Output of a DFT surrogate for real and hypothetical materials (not calculations)

ML-r2SCAN+rVV10 with HSE06 band edges run on cubic copper(I) iodide (110) with a hexagonal yttrium disilicide (10-10) overlayer (remark: this method failed a lab check) finished: hole barrier = 0.77 eV
ML-r2SCAN+rVV10 with HSE06 band edges run on orthorhombic silicon diselenide (110) with a rhombohedral LiPb (01-12) overlayer (remark: this method failed a lab check) finished: hole barrier = 2.49 eV
ML-r2SCAN+rVV10 with HSE06 band edges run on P4/mbm Nb3Si2(100) on R-3m KNdTe2(10-14) (remark: this method failed a lab check; 4f levels left out) finished: hole barrier = 1.29 eV
ML-r2SCAN+rVV10 with HSE06 band edges run on Cmcm NbB(010) on Ia-3 Dy2O3(110) (remark: this method failed a lab check; 4f levels left out) finished: hole barrier = 4.35 eV
ML-r2SCAN+rVV10 with HSE06 band edges run on orthorhombic strontium stannate (010) with a cubic NdZn (100) overlayer (remark: this method failed a lab check; 4f levels left out) finished: hole barrier = 3.86 eV
ML-r2SCAN+rVV10 with HSE06 band edges run on monoclinic scandium tantalate (110) with a tetragonal molybdenum disilicide (001) overlayer (remark: this method failed a lab check) finished: hole barrier = 4.48 eV
ML-r2SCAN+rVV10 with HSE06 band edges run on cubic ScPtSb (110) with an orthorhombic IrGe (101) overlayer (remark: this method failed a lab check) finished: hole barrier = -0.05 eV
ML-r2SCAN+rVV10 with HSE06 band edges run on P4/mmm PdHg(110) on R-3m B(10-11) (remark: this method failed a lab check) finished: hole barrier = 0.29 eV
ML-r2SCAN+rVV10 with HSE06 band edges run on tetragonal BaZrN2 (001) with a cubic silver (100) overlayer (remark: this method failed a lab check) finished: hole barrier = 0.96 eV
ML-r2SCAN+rVV10 with HSE06 band edges run on Fm-3m LaSe(100) on I41/a AgTcO4(001) (remark: this method failed a lab check) finished: hole barrier = 2.32 eV
ML-r2SCAN+rVV10 with HSE06 band edges run on Fm-3m ZrC(100) on Fm-3m Rb2Se(110), fit 3 (remark: this method failed a lab check) finished: hole barrier = 1.57 eV
ML-r2SCAN+rVV10 with HSE06 band edges run on rhombohedral Sr3P2O8 (01-12) with a hexagonal zirconium (10-11) overlayer, fit 2 (remark: this method failed a lab check) finished: hole barrier = 5.35 eV